Estimated by a model fitted to DFT

At the surrogate r2SCAN+rVV10 level, Fm-3m CaSe(100) on Fm-3m NaCl(100) shows a work of separation of 0.23 J/m².
At the surrogate r2SCAN+rVV10 level, tetragonal Ta3B2(110) grown on L12 Ni3Si(111) shows a work of separation of 4.66 J/m².
At the surrogate r2SCAN+rVV10 level, Fm-3m Ar(111) on R-3m Sb2Te2Se(0001) shows a work of separation of 0.13 J/m².
According to surrogate r2SCAN+rVV10, fluorite-type NiSi2(110) grown on hexagonal Ti2AlC(0001) has a work of separation of 4.34 J/m².
According to surrogate r2SCAN+rVV10, hexagonal Co(0001) grown on rhombohedral NiTiO3(0001) (remark: this method failed a lab check: work of separation) has a work of separation of 0.79 J/m².
At the surrogate r2SCAN+rVV10 level, cubic Cs2SnCl6(100) grown on tetragonal WO3(001) shows a work of separation of 0.16 J/m².
At the surrogate r2SCAN+rVV10 level, cubic ZrN(100) grown on orthorhombic Cs2Se3(010) (remark: this method failed a lab check: work of separation) shows a work of separation of 0.87 J/m².
According to surrogate r2SCAN+rVV10, cubic LiZn(111) grown on orthorhombic Cu2CdGeS4(010) (remark: this method failed a lab check: work of separation) has a work of separation of 0.92 J/m².
At the surrogate r2SCAN+rVV10 level, trigonal Sb2Te(0001) grown on cubic Nb3Pt(111) shows a work of separation of 2.88 J/m².
At the surrogate r2SCAN+rVV10 level, hexagonal LaCu2(10-10) grown on cubic GaAs(110) (remark: this method failed a lab check: work of separation) shows a work of separation of 1.9 J/m².
At the surrogate r2SCAN+rVV10 level, tetragonal MgF2(101) grown on trigonal BaMg2As2(10-11) shows a work of separation of 0.6 J/m².
According to surrogate r2SCAN+rVV10, tetragonal W5Si3(101) grown on hexagonal Hf(0001) has a work of separation of 4.6 J/m².
At the surrogate r2SCAN+rVV10 level, V(110) in contact with CoSi2(110) (remark: this method has passed no lab check, and failed one on pairs that react) shows a work of separation of 4.64 J/m².
At the surrogate r2SCAN+rVV10 level, Fm-3m RbI(100) on I-4 ZnGa2Te4(100) shows a work of separation of 0.14 J/m².
At the surrogate r2SCAN+rVV10 level, hexagonal YB2(10-10) grown on tetragonal Dy2O2Te(101) (remark: this method failed a lab check: work of separation) shows a work of separation of 2.3 J/m².
At the surrogate r2SCAN+rVV10 level, cubic AgBr(110) grown on β-BeO2H2(001) shows a work of separation of 0.27 J/m².
At the surrogate r2SCAN+rVV10 level, Cr(110) in contact with NaTaO3(010) (remark: this method failed a lab check: a work of adhesion's change between two substrates) shows a work of separation of 0.79 J/m².
At the surrogate r2SCAN+rVV10 level, cubic BaNbO3(100) grown on cubic SrHg(111) shows a work of separation of 1.36 J/m².
At the surrogate r2SCAN+rVV10 level, TaN(10-10) (P-6m2) grown on orthorhombic BiInO3(100) (remark: this method failed a lab check: work of separation) shows a work of separation of 1.47 J/m².
At the surrogate r2SCAN+rVV10 level, trigonal InSiTe3(0001) grown on trigonal AgScSe2(0001) shows a work of separation of 0.74 J/m².
At the surrogate r2SCAN+rVV10 level, tetragonal ZrH2(101) grown on cubic HoTe(100) shows a work of separation of 1.23 J/m².
At the surrogate r2SCAN+rVV10 level, hexagonal PdTe(10-10) grown on cubic HfN(100) shows a work of separation of 1.49 J/m².
According to surrogate r2SCAN+rVV10, cuprite Cu2O(110) grown on cubic RbCaF3(100) has a work of separation of 0.88 J/m².
According to surrogate r2SCAN+rVV10, tetragonal Hf2Ge(112) grown on hexagonal AlN(0001)B (remark: this method failed a lab check: work of separation) has a work of separation of 2.76 J/m².
According to surrogate r2SCAN+rVV10, P6/mmm LaCu2(10-11) on P63/mmc Mg(0001) has a work of separation of 1.69 J/m².
According to surrogate r2SCAN+rVV10, Zn(0001) on Sr-ended SrZrO3(010) (orthorhombic perovskite structure) (remark: this method failed a lab check: a work of adhesion's change between two substrates) has a work of separation of 0.92 J/m².
At the surrogate r2SCAN+rVV10 level, fcc Ni(111) grown on orthorhombic Cr3C2(001) shows a work of separation of 4.62 J/m².
At the surrogate r2SCAN+rVV10 level, hexagonal SrIn2P2(0001) grown on rhombohedral Al4C3(0001) shows a work of separation of 0.78 J/m².
At the surrogate r2SCAN+rVV10 level, hexagonal NaO(10-10) grown on cubic MgRh2O4(110) shows a work of separation of 1.9 J/m².
According to surrogate r2SCAN+rVV10, rutile RuO2(100) grown on cubic NdSe(100) has a work of separation of 2.89 J/m².
At the surrogate r2SCAN+rVV10 level, In(101) on Y2Si2O7(111) (thortveitite structure) (remark: this method failed a lab check: a work of adhesion's change between two substrates) shows a work of separation of 0.51 J/m².
According to surrogate r2SCAN+rVV10, Sn(100) in contact with Sr-terminated SrSnO3(010) (remark: this method failed a lab check: a work of adhesion's change between two substrates) has a work of separation of 0.75 J/m².